Predictions of a model fitted to DFT for real and hypothetical materials (not simulated directly)

Task: estimate the ML-r²SCAN+rVV10 result for cubic TiPtGe(110)/orthorhombic Si2N2O(100), fit 4 (remark: this method failed a lab check).
Answer: work of separation W_sep 3.1 J m⁻²